* LaInO3/KTa0.5Nb0.5O3 on LaScO3(001): an ML model of a dielectric-dependent hybrid + spin-orbit coupling (remark: this method failed a lab check) conduction band step from the first layer to the second layer -1.76 eV
* K<sub>0.5</sub>Na<sub>0.5</sub>Ta<sub>0.75</sub>Nb<sub>0.25</sub>O<sub>3</sub>/LaAl<sub>x</sub>Sc<sub>1−x</sub>O<sub>3</sub> (x = 0.5) interface on BiScO<sub>3</sub>(001): an ML model of a dielectric-dependent hybrid + spin-orbit coupling (remark: this method failed a lab check) conduction band step from the first layer to the second layer 2.66 eV